Read every value below as a machine-learned estimate of what the stated method would give, not as a calculation or measurement. Some random noise has been added.

With ML-estimated DFT-r2SCAN, the interfacial segregation energy for CuZn (relaxed from COD 9008814) on Si(111) with an extra niobium atom between lattice sites at the interface (remark: an idealized interface) is -0.7 eV.
Modelling HfGe (FeB type) on Si(111) with a single vanadium interstitial at the interface (remark: an idealized interface) with ML-estimated DFT-r2SCAN, one finds that the dopant segregation energy (best interface site relative to the semiconductor interior, negative if the interface is preferred) is about -2.9 eV.
In this work, the minimum segregation energy (interface minus semiconductor interior, at the most favourable site) for the vanadium interstitial where Tm meets SiGe(110) (remark: an idealized interface) at the ML-estimated DFT-r2SCAN level is -1.1 eV.
Based on ML-estimated DFT-r2SCAN, the segregation energy per atom (most stable interface position minus a position inside the semiconductor) for aluminum at a site normally held by Si in the interfacial region of PdSn3 (relaxed from COD 1536193)/Si(001) (remark: an idealized interface) is estimated at about -1.3 eV.
Entry for HfSi on SiGe(110) with substitutional tin on the Si site at the interface (remark: an idealized interface): ML-estimated DFT-r2SCAN segregation energy (best interface site versus semiconductor bulk, negative values favour pile-up) = -0.9 eV.
Question: For germanium on a host lattice site at an interface site in the TiIr3 (relaxed from COD 1523588)/Si(001) stack (remark: an idealized interface), what is the segregation energy (best interface site versus semiconductor bulk, negative values favour pile-up) in ML-estimated DFT-r2SCAN? Answer: about 0.2 eV.
In the ML-estimated DFT-r2SCAN description of the indium-on-Si substitution at the interface that Si(001) forms with Zn (hcp) (remark: an idealized interface), the minimum segregation energy (interface minus semiconductor interior, at the most favourable site) is -0.94 eV.
According to ML-estimated DFT-r2SCAN, the minimum segregation energy (interface minus semiconductor interior, at the most favourable site) for the VGe2/SiGe(110) interface with sulfur on the Si sublattice (remark: an idealized interface) equals -2.7 eV.
ML-estimated DFT-r2SCAN predicts the solute segregation energy (energy with the dopant at its preferred interface site less that with it in the semiconductor) for arsenic occupying one Ge site located at the Ge(111)/TiCu2Al (relaxed from COD 1541231) boundary (remark: an idealized interface) to be -1.04 eV.
Our ML-estimated DFT-r2SCAN estimate of the best-site segregation energy (interface minus semiconductor interior) for an interstitial platinum atom at the Si(001) face beneath a layer of Y3Au2 (relaxed from COD 2018283) (remark: an idealized interface) is -2.67 eV.
Applied to a single zinc interstitial placed at the a-Ta0.6Si0.4O2.3-on-Si(001) interface (remark: an idealized interface; a learned potential made the glass), ML-estimated DFT-r2SCAN gives the segregation energy as -1.0 eV.
The ML-estimated DFT-r2SCAN dopant segregation energy (best interface site relative to the semiconductor interior, negative if the interface is preferred) for the Al_Ge substitutional defect at the interface that Ge(110) forms with ZrSi (remark: an idealized interface) is -0.7 eV.
For reference, the ML-estimated DFT-r2SCAN segregation energy (minimum dopant energy over interface sites minus its energy within the semiconductor) for the Zn_i defect at the Ge(111) face beneath a layer of MoSi2 (remark: an idealized interface) is about -2.0 eV.
Going by ML-estimated DFT-r2SCAN, the segregation energy (dopant energy at the best interface site minus that inside the semiconductor) for the RhSi (FeSi type)/Ge(110) interface with one beryllium atom in place of a host Ge atom (remark: an idealized interface) should be about -1.03 eV.
Estimated segregation energy (minimum dopant energy over interface sites minus its energy within the semiconductor) for the hydrogen interstitial at the interface that Si(111) forms with Au3Zn (remark: an idealized interface) (ML-estimated DFT-r2SCAN): -0.9 eV.
Evaluating the segregation energy (best interface site versus semiconductor bulk, negative values favour pile-up) for nitrogen on the Ge sublattice sitting between the PdCu (relaxed from COD 9008813) film and the Ge(001) surface (remark: an idealized interface) with ML-estimated DFT-r2SCAN gives about -1.50 eV.
